- BaCu6Ge2S8 (Pbcm), carriers: electrons: ML-HSE06 with spin-orbit coupling where it matters, over all directions m_e* 0.32 mₑ
- orthorhombic AgZnTiYAs4 (#44): ML-r²SCAN incompressibility 85 GPa
- monoclinic PuS2Br2 (#12): ML-r2SCAN+rVV10 m_e* 22.6 mₑ
- hexagonal In2Ni3Ba (#191), (21-32) facet: ML-r²SCAN specific surface energy 0.93 J/m2
- orthorhombic Cs2Sr2C3O9 (#38): ML-r²SCAN optical permittivity ε_opt 2.60
- 1L ZrSe2/Ni(111): ML-r2SCAN+rVV10 with HSE06 band edges (remark: this method failed a lab check) n-type Schottky barrier 0.30 eV
- monoclinic Ga7BSe20 (#8), (0 1 0) facet: ML-r2SCAN+rVV10 valence band maximum below the vacuum level 5.44 eV
- tetragonal CdBiO2I (#99): ML-r²SCAN formation energy from the elements -1.14 eV/atom
- Cd dissolved in Ir at 700 K: ML-r²SCAN free energy of grain boundary segregation -0.80 eV
- tetragonal VTaLi6Te8 (#115): ML-r2SCAN+rVV10 m_e* 2.66 mₑ
- non-crystalline Si13.9Ba10.1Hf8.6Al4.9O62.5: ML-r2SCAN+rVV10 (remark: a learned potential made the glass) mass density 4.89 g cm⁻³
- TiIr3/AlGaAs2(001) contact: ML-r2SCAN with HSE06 band edges (remark: this method failed a lab check) n-type Schottky barrier 0.86 eV
- hexagonal LaCO3Br (#189), (10-10) facet: ML-r²SCAN specific surface energy 0.47 J/m2
- amorphous As57Ta43 oxynitride with 18% N: an ML model of a learned potential mass density 5.41 g cm⁻³
- orthorhombic BaKPSe4 (#62): ML-r2SCAN+rVV10 (remark: without LO-TO splitting) ω_max(Γ) 446 1/cm
- La5Ag5Te2Se5S3 (Cm), S on La's site: ML-HSE (remark: further charges may be stable) E(0/-) - E_VBM 0.21 eV
- Al3Sc(111)/ZrO2(210) (polar orthorhombic hafnia type) stack: ML-r2SCAN+rVV10 (remark: this method failed a lab check) reversible work per unit area to separate the interface into two free surfaces 1.28 J/m2
- orthorhombic CsGeF5 (#71): ML-r²SCAN m_e* 0.69 mₑ
- monoclinic AlS3 (#12): ML-r2SCAN+U+rVV10 and PBEsol+U static relative permittivity 7.9
- orthorhombic Sc3O4Br (#63): ML-r²SCAN optical permittivity ε_opt 4.04
- largely disordered Cd3Al/a-ZrO2 interface: ML-r²SCAN (remark: a learned potential made the glass; this method failed a lab check) gate electrode EWF 3.70 eV
- YCrTeO6 (P-31c): ML-GW (G0W0 from r2SCAN) estimated VBM–CBM gap 4.42 eV
- V(110)/thortveitite-type Sc2Si2O7(111) stack: ML-r2SCAN+rVV10 (remark: this method failed a lab check) reversible work per unit area to separate the interface into two free surfaces 2.17 J/m2
- W(110)/Zr-terminated aluminium diboride-type ZrB2(0001) stack: ML-r2SCAN+rVV10 (remark: this method failed a lab check) reversible work per unit area to separate the interface into two free surfaces 5.08 J/m2
- orthorhombic TiAg2Cs2S4 (#38), (1 0 0) facet: ML-RPBE carbon adsorption energy calculated with the RPBE functional 4.79 eV
- tetragonal Pd8Ni4La (#139): ML-r²SCAN estimated VBM–CBM gap 0.00 eV
- tetragonal Cu2Ca3O4I2 (#139): ML-r2SCAN and r2SCAN+rVV10 optical permittivity ε_opt 5.41
- cubic iridium (#225), dilute-limit Co incorporation: ML-r²SCAN solution energy relative to the elemental solute 0.12 eV
- CaTiO3/Sr0.5Ca0.5Hf0.5Sn0.5O3 heterostructure, (001) orientation, at the in-plane lattice constant of NaNbO3: an ML model of a dielectric-dependent hybrid + SOC (remark: this method failed a lab check) VBM of CaTiO3 relative to Sr0.5Ca0.5Hf0.5Sn0.5O3 0.76 eV
- AuSn/GaN(10-10) contact: ML-r²SCAN interfacial energy γ 1.34 J/m2
- rhombohedral AlBiSb2 (#166), (01-18) facet: ML-r²SCAN work function Φ 4.35 eV
- amorphous P37Ca25Si21Pd17 oxide: ML-r2SCAN with HSE06's shift (remark: a learned potential made the glass; this method failed a lab check) estimated optical band gap E_g from the Tauc plot 4.15 eV